# Output of a DFT surrogate for known or invented materials

When GaIr2Zn3 [P4/mmm, #123] is calculated with ML-DFT-r2SCAN, the interband ε2 (3 eV) is 11.9.
When Rb3Pd3In [Cmcm] is calculated with ML-DFT-r2SCAN, the interband ε2 (3 eV) is 6.58.
When CoAu2Sn4 [C2/m, #12] is calculated with ML-DFT-r2SCAN, the interband ε2 (3 eV) is 16.7.
We ran ML-DFT-r2SCAN on BaIr4Sr4 [P4/mbm] and found that its interband ε2 (3 eV) is 11.6.
We ran ML-DFT-r2SCAN on CoPdAgIn [R3m] and found that its interband ε2 (3 eV) is 8.4.
When BaSnSb2 [P21/m] is calculated with ML-r2SCAN+rVV10, the interband ε2 (3 eV) is 16.0.
When Mg4Al8Zn4Ag7Pd [P-1] is calculated with ML-DFT-r2SCAN, the interband ε2 (3 eV) is 12.3.
We ran ML-DFT-r2SCAN on Fe2B6Ru6Rh [I4/mmm, #139] and found that its interband ε2 (3 eV) is 18.0.